Throughout this document, values are a machine-learned model's estimates of what the named functional would produce, not calculations or measurements. Some random noise has been added.

Evaluating the segregation energy (best interface site versus semiconductor bulk, negative values favour pile-up) for one gallium atom in place of a host Si atom at the interface that Si (001) forms with Zr$_{3}$In (remark: an idealized interface) with surrogate DFT-r2SCAN gives about -0.9 eV.
The surrogate DFT-r2SCAN data give the segregation energy (negative when the best interface site is more stable than a site inside the semiconductor) for the titanium interstitial at the a-Ta$_{0.7}$Ga$_{0.3}$O$_{2.2}$/Si (001) interface (remark: an idealized interface; a learned potential made the glass) as about -2.6 eV.
The surrogate DFT-r2SCAN data give the bulk-to-interface segregation energy for one carbon atom in an interstitial position at the interface of HfNi$_{2}$Si$_{2}$ (relaxed from COD 1539240) on Si (001) (remark: an idealized interface) as -2.23 eV.
Our surrogate DFT-HSE06 estimate of the binding energy Eb (> 0 is attractive) for neutral pair from neutral constituents for the O_i–Y_Zr pair in zircon-type ZrSiO4 is about 0.9 eV.
In the surrogate DFT-HSE06 description of a vacancy with one Mg and two S on neighbouring lattice sites in diamond-cubic Ge (Fd-3m), the overall cluster binding energy (all species neutral, positive when more stable than the fully separated parts) is 5.79 eV.
Result for the Fe_i–Al_Ge complex in zinc-blende GeSi (modeled as an ordered alloy), surrogate DFT-HSE06 level, pairing energy (neutral pair from neutral constituents, energy released on pairing): 0.92 eV.
Property: interstitial trapping energy (energy before capture minus energy after, neutral charge states throughout); system: diamond-cubic Ge (Fd-3m) containing the Cr_i defect attached to a cluster of four Se substituted next to a vacancy; surrogate DFT-HSE06 value: 1.6 eV.
Evaluating the binding energy Eb (neutral pair from neutral constituents, energy released on pairing) for interstitial Ru complexed with Co incorporated on the Al sublattice in B3 AlAs with surrogate DFT-HSE06 gives 1.2 eV.
Here the Eb (energy released on pairing) for neutral pair from neutral constituents for the Ru–N complex (Ruᵢ–Nᵢ) in Si (elemental silicon) is given by surrogate DFT-HSE06 as 1.6 eV.
Surrogate r2SCAN+rVV10 puts the relaxed adhesion energy (work per area to split the interface, minimized over which surface keeps the impurity) for Ag (001) on C40-structured TaSi$_{2}$ (0001) with a sheet density of 8.1e14 sulfur atoms per cm² between them (remark: this method has passed no lab check, and failed one on pairs that react) at 1.0 J/m^2.
Note that the surrogate DFT-r2SCAN work of separation (relaxed, with the impurity staying on whichever surface gives the lower energy) for CuAu (101)/CrB-structured TaB (111) with boron at 5.5 atoms per nm² between film and substrate (remark: not checked against measurements) is 2.6 J/m^2.
The association energy (neutral defects, positive if bound) that surrogate DFT-HSE06 assigns to a defect pair of W at an interstitial site and a substitutional P impurity in silicon-I is about 0.33 eV.
Surrogate DFT-r2SCAN puts the segregation energy (negative when the best interface site is more stable than a site inside the semiconductor) for an interstitial oxygen atom at the boundary between Si (001) and a film of a-Al$_{2}$O$_{3}$ (remark: an idealized interface; a learned potential made the glass) at -0.58 eV.
In this work, the binding energy (positive if they attract) (between neutral defects) for La on Sc's site next to S on O's site in cubic Sc2O3 (Ia-3) at the surrogate DFT-HSE06 level is about 0.74 eV.
The value we adopt for the surrogate DFT-HSE06 binding energy (positive if they attract) (between neutral defects) of a substitutional vanadium impurity at the Sn site neighboring a substitutional F impurity at the O site in tetragonal SnO is about -0.1 eV.
With the surrogate DFT-r2SCAN functional, the relaxed work of separation (cost per unit area of detaching the film, with the impurity on the more favourable face) for an overlayer of Sb (0001) on S-terminated 211 MAX-structured Ti$_{2}$SC (0001) with boron at a dose of 1.9e14 cm^-2 at the buried interface (remark: not checked against measurements) works out to 0.0 J/m^2.
